Neural-network predictions for possibly hypothetical materials (not calculations)

crystal, method, remark, result
"CaZr0.5Hf0.5O3/LaGa0.5Y0.5O3 heterojunction, coherently strained to (001)-oriented Y0.5Bi0.5ScO3", an ML model of a dielectric-dependent hybrid+SOC, this method failed a lab check, hole barrier from the first layer into the second -0.40 eV
CuZn in contact with AlGaAs2(001), ML-r²SCAN with HSE06 band edges, this method failed a lab check, electron barrier 0.98 eV